These notes report only estimates from a machine-learned model of what the named methods would give, not calculations or measurements. Some random noise has been added.

The predicted total binding energy for a monovacancy with one Be and one N substituted in its first shell in α-Ge (remark: all defects neutral), using ML-estimated HSE06, is about 2.2 eV.
For the Zr-Co pair (Zrᵢ–Co_Si) in zincblende Si₀.₅Ge₀.₅ (modeled as an ordered alloy), we find the ML-estimated HSE06 E_b (isolated defects minus complex) for neutral pair from neutral constituents to be 2.62 eV.
Here the sequential binding energy (energy with which the preformed neutral cluster holds one further neutral interstitial) for Ge containing the tungsten interstitial attached to the P4V complex is given by ML-estimated HSE06 as 3.7 eV.
For reference, the ML-estimated HSE06 binding energy (positive if they attract) (between neutral defects) for a pair made of substitutional platinum on the silicon site and substitutional sodium on the germanium site (PtSi–NaGe) in zinc-blende SiGe (F-43m, No. 216, chemically ordered alloy) is 1.45 eV.
Using ML-estimated r2SCAN, we find that the separation energy per unit area (after relaxation, impurity kept on the side that minimizes the energy) for an interface holding 6.3 manganese atoms per square nanometre between rhodium(001) and scheelite-structured barium tungstate (001) (remark: not checked against measurements) is 1.0 J m-2.
